Machine-learning estimates, not calculations

[surrogate DFT-HSE06] 4H-SiC [P63mc], Sb on C's site next to Zn on C's site (remark: shallow levels aren't counted): (1+/0) level relative to the valence band maximum = 1.15 eV
[ML-DFT-HSE06] m-HfO₂, substitutional barium impurity at the hafnium site paired with a substitutional beryllium impurity at the hafnium site (remark: shallow levels aren't counted): (2−/3−) level relative to the valence band maximum = 2.67 eV
[ML-DFT-HSE06] Si-I, chromium interstitial paired with a vanadium interstitial (remark: shallow levels aren't counted): (1+/0) level relative to the valence band maximum = 1.06 eV
[ML-predicted DFT-HSE06] 2H-AlN, substitutional manganese impurity at the aluminum site paired with a nickel interstitial (remark: shallow levels aren't counted): (0/1−) level relative to the valence band maximum = 3.41 eV
[estimated DFT-HSE06] hexagonal GaN, substitutional niobium impurity at the gallium site paired with a carbon interstitial (remark: shallow levels aren't counted): (3+/2+) level relative to the valence band maximum = 0.34 eV
[ML-estimated DFT-HSE06] β-Ga₂O₃, substitutional fluorine impurity at the oxygen site paired with a chromium interstitial (remark: shallow levels aren't counted): (3+/2+) level relative to the valence band maximum = 2.37 eV
[ML-predicted DFT-HSE06] quartz (SiO₂) [P3₂21], substitutional niobium impurity at the silicon site paired with a substitutional phosphorus impurity at the silicon site (remark: shallow levels aren't counted): (0/1−) level relative to the valence band maximum = 6.37 eV
[ML-estimated DFT-HSE06] cubic In₂O₃, substitutional barium impurity at the indium site paired with a substitutional nitrogen impurity at the oxygen site (remark: shallow levels aren't counted): (0/1−) level relative to the valence band maximum = 2.35 eV
[ML-predicted DFT-HSE06] α-Al₂O₃, substitutional iodine impurity at the oxygen site paired with a substitutional sodium impurity at the aluminum site (remark: shallow levels aren't counted): (3+/1+) level relative to the valence band maximum = 0.81 eV